Estimates from a network trained on simulations for materials that may not exist.

When LaZn<sub>4</sub> deposited on AlGaN<sub>2</sub>(000-1) is calculated with ML-r²SCAN with HSE06 band edges (remark: this method failed a lab check), the Φ<sub>Bn</sub> is 2.21 eV.
We ran ML-r²SCAN on rhombohedral Hf<sub>2</sub>Mg<sub>6</sub>Sc<sub>7</sub>Au (space group R-3m, #166) and found that its estimated band gap is 0.00 eV.
When amorphous Ti54Hf21Sr17Ta8 oxide is calculated with ML-r²SCAN (remark: a learned potential made the glass), the ε<sub>s</sub> is 21.9.
When tetragonal Er<sub>2</sub>FeIr(212) surface (space group P4/mmm, #123) is calculated with ML-r²SCAN, the specific surface energy is 1.42 J/m2.
When monoclinic Tl<sub>3</sub>CoAsF<sub>12</sub> (space group C2/c, #15) is calculated with ML-r²SCAN, the conduction-band effective mass is 13.6 m_0.
We ran ML-r²SCAN on K3EuSb2O6 (space group #164) and found that its conduction-band effective mass is 7.6 m_0.
When hexagonal NbGaB<sub>2</sub>O<sub>7</sub> (space group P-62m, #189) is calculated with ML-r²SCAN, the estimated band gap is 3.24 eV.
When 69.4ZrO<sub>2</sub>·17.6Al<sub>2</sub>O<sub>3</sub>·12.9HfO<sub>2</sub> glass is calculated with ML-r²SCAN (remark: a learned potential made the glass), the ε<sub>s</sub> is 19.1.
We ran ML-r²SCAN on tetragonal La<sub>5</sub>Au<sub>2</sub>Zn (space group I4/mcm, #140) and found that its incompressibility is 46.7 GPa.
When the dilute limit of Cr doping in rhombohedral Sb (space group R-3m, #166) is calculated with ML-r²SCAN+rVV10, the enthalpy of dissolution of the solute from its elemental form is 1.01 eV.
We ran an ML model of a learned potential on Ga<sub>4</sub>Ge<sub>13</sub>Se<sub>83</sub> glass and found that its ρ is 4.08 g cm⁻³.
We ran ML-r²SCAN with HSE06 band edges on Se<sub>Te</sub> in cubic IrSbTe (space group P2<sub>1</sub>3, #198) (at the chemical potential limit most favorable to the defect) (remark: further charges may be stable) and found that its defect formation energy with E<sub>F</sub> halfway between the VBM and CBM is 0.14 eV.